Approximate values: calculated results with some random noise added.

The approximate HSE06 with spin–orbit coupling number for the hole barrier from the first layer into the second of AlAs0.3125P0.6875/AlAs0.75P0.25 on AlAs0.3125P0.6875(001) is -0.49 eV.
The approximate HSE06 with spin–orbit coupling value of the hole barrier from the first layer into the second for In0.75Ga0.25As0.9375Sb0.0625/Al0.9375Ga0.0625As0.3125Sb0.6875 on InAs(001) is 0.19 eV.
Approximate HSE06 with spin–orbit coupling hole barrier from the first layer into the second for Si0.53125Ge0.46875/Ge on Ge(001): about -0.4 eV.
According to approximate HSE06 with spin–orbit coupling, the hole barrier from the first layer into the second for Hg0.5Cd0.5Te/MgTe on CdTe(110) equals about 0.77 eV.
In the case of In0.9375Ga0.0625P/In0.6875Al0.3125As on InP(001), the hole barrier from the first layer into the second from approximate HSE06 with spin–orbit coupling is about -0.40 eV.
The hole barrier from the first layer into the second for Ba0.5Sr0.5Zr0.25Hf0.75O3/SrHfO3 on Ba0.5Sr0.5Zr0.25Hf0.75O3(001), according to approximate dielectric-dependent hybrid with spin–orbit coupling, is -0.12 eV.
For β-Al1.5In0.25Ga0.25O3/β-Al0.5In0.25Ga1.25O3 on β-Al0.5In0.25Ga1.25O3(010) (remark: this method failed a lab check: barrier for holes), the hole barrier from the first layer into the second at the approximate dielectric-dependent hybrid with spin–orbit coupling level of theory is about -0.3 eV.
Approximate HSE06 with spin–orbit coupling predicts the hole barrier from the first layer into the second for In0.6875Al0.1875Ga0.125As/InP on InP(110) to be about 0.41 eV.
In the approximate HSE06 with spin–orbit coupling description of Si0.375Ge0.625/Ge0.90625Sn0.09375 on Ge(001), the hole barrier from the first layer into the second is about -0.5 eV.
Checked the approximate HSE06 with spin–orbit coupling hole barrier from the first layer into the second for CdS/Hg0.1875Zn0.625Cd0.1875S on GaAs(001) and got about -0.03 eV.
According to approximate HSE06 with spin–orbit coupling, the hole barrier from the first layer into the second for In0.3125Ga0.6875Sb/AlAs0.125Sb0.875 on AlSb(001) equals 0.52 eV.
If you need the hole barrier from the first layer into the second for Hg0.25Mg0.75S0.4375Se0.5625/Hg0.3125Cd0.6875S0.875Te0.125 on InP(001), approximate HSE06 with spin–orbit coupling gives about -0.55 eV.
Approximate HSE06 with spin–orbit coupling predicts the hole barrier from the first layer into the second for In0.0625Ga0.9375As0.25P0.75/In0.0625Al0.8125Ga0.125P on GaP(001) to be about 0.69 eV.
For In0.375Al0.1875Ga0.4375As/In0.3125Al0.6875As0.4375P0.5625 on In0.0625Ga0.9375As(001), the approximate HSE06 with spin–orbit coupling hole barrier from the first layer into the second is about 0.68 eV.
We report the approximate HSE06 with spin–orbit coupling hole barrier from the first layer into the second for Al0.9375Ga0.0625P/Al0.75Ga0.25P on Al0.75Ga0.25P(001) as -0.09 eV.
If approximate HSE06 with spin–orbit coupling is used for In0.25Al0.75P/In0.5Ga0.5P on GaAs(001), the resulting hole barrier from the first layer into the second is -0.31 eV.
